Estimates from a network trained on simulations for known or invented materials (not simulated directly).

## orthorhombic intermetallic Hf₅Bi [Cmmm, orthorhombic]
ML-r2SCAN results
Poisson ratio: 0.329

## cubic intermetallic Ti₄Mn₄Cu₅ [I4̄3m, cubic]
ML-r2SCAN results
Poisson ratio: 0.275

## orthorhombic intermetallic YNiIr₄ [Cmmm, orthorhombic]
ML-r2SCAN results
Poisson ratio: 0.312

## HCa2ReN4 [P21/m]
ML-r2SCAN results
Poisson ratio: 0.286

## CePdIn [Pnma]
ML-r2SCAN results
Poisson ratio: 0.363

## orthorhombic intermetallic ScCuNi [Amm2, orthorhombic]
ML-r2SCAN results
Poisson ratio: 0.320

## orthorhombic intermetallic ScPdPtIn [Imm2, orthorhombic]
ML-r2SCAN results
Poisson ratio: 0.365

## orthorhombic Sr₃Zn₂C₅I₅N₅O₅ [Pnma, orthorhombic]
ML-r2SCAN results
Poisson ratio: 0.305